Calculated results with some random noise added

{"compound": "ferroelectric orthorhombic hafnia", "system": "nearest-neighbor N_O–Al_Hf pair", "method": "approximate DFT-HSE06", "(−/+) CTL below the CBM [eV]": 3.53}
{"compound": "alpha-gallium nitride", "system": "nearest-neighbor V_Ga–Mn_Ga pair", "method": "approximate DFT-HSE06", "(3−/2−) CTL below the CBM [eV]": 1.39}